C11H15NO3 (P-1), (101) surface, from the bulk band edges by ML-DFT-r2SCAN → IP 5.68 eV
SbZn(111) (Pbca), from the bulk band edges by ML-DFT-r2SCAN → IP 4.39 eV
RbTlCl2F2 (Cmcm), (130) surface, from the bulk band edges by ML-r2SCAN+rVV10 → IP 7.67 eV
BaCa4O5 (I4/m), (231) surface, from the bulk band edges by ML-DFT-r2SCAN → IP 3.74 eV
As2SrZn2(001) (Pnma), from the bulk band edges by ML-DFT-HSE06 → IP 3.95 eV
Cu2MnGeS4 (P-1), (011) surface, from the bulk band edges by ML-DFT-r2SCAN → IP 5.24 eV
AgBaSb(10-12) (P6_3/mmc), from the bulk band edges by ML-DFT-HSE06 → IP 3.22 eV
MnN2O4(100) (P4_2/mbc), from the bulk band edges by ML-DFT-HSE06 → IP 7.58 eV
As2Ba4GaNaSe4(20-1) (C2/c), from the bulk band edges by ML-DFT-r2SCAN → IP 3.48 eV
Dy2Ge6Se9(10-10) (P-31m), from the bulk band edges by ML-r2SCAN+rVV10 (remark: 4f levels left out) → IP 4.70 eV
As2F12Mn(001) (P-1), from the bulk band edges by ML-DFT-HSE06 → IP 10.66 eV
GeSe2Sn(11-20) (R3m), from the bulk band edges by ML-DFT-HSE06 → IP 4.60 eV
Ga2Se3 (P21/m), (10-1) surface, from the bulk band edges by ML-r2SCAN+rVV10 → IP 5.75 eV
Ge2O6Pb(11-1) (C2/c), from the bulk band edges by ML-DFT-HSE06 → IP 9.27 eV
Bi3CrTe6 (R-3m), (0001) surface, from the bulk band edges by ML-r2SCAN+rVV10 → IP 5.09 eV
AuS2ScSeSr(101) (Cmcm), from the bulk band edges by ML-DFT-r2SCAN → IP 5.06 eV
MnIn2O4 (P42/mbc), (110) surface, from the bulk band edges by ML-r2SCAN+U → IP 5.02 eV
Sb4As2Se3 (P-3m1), (0001) surface, from the bulk band edges by ML-DFT-HSE06 → IP 5.06 eV
NiO4W(201) (C2/m), from the bulk band edges by ML-DFT-HSE06 → IP 8.18 eV
Cu3LiS2(211) (Ibam), from the bulk band edges by ML-DFT-HSE06 → IP 5.42 eV
La4N2Po3(001) (Pnma), from the bulk band edges by ML-r2SCAN+rVV10 → IP 4.01 eV
Br12Pb5Sn(20-1) (C2/m), from the bulk band edges by ML-r2SCAN+rVV10 → IP 6.48 eV
Ag2KS4V(010) (Ama2), from the bulk band edges by ML-DFT-HSE06 → IP 5.61 eV
Ba3S5Sn(112) (I4/mcm), from the bulk band edges by ML-DFT-HSE06 → IP 4.05 eV